Learned estimates of DFT results for materials that may not exist.

When HgBeTe2 (P-4m2, no. 115) is calculated with ML-HSE06, the estimated energy gap is 1.40 eV.

When RaMg2O4 (R32, no. 155) is calculated with ML-HSE06, the estimated energy gap is 4.33 eV.

When ordered Cs0.5Rb0.5F (P4_1, no. 76) is calculated with ML-HSE06, the estimated energy gap is 7.31 eV.

We ran ML-HSE06 on BaMn(CO3)2 (R-3, no. 148) and found that its estimated energy gap is 5.27 eV.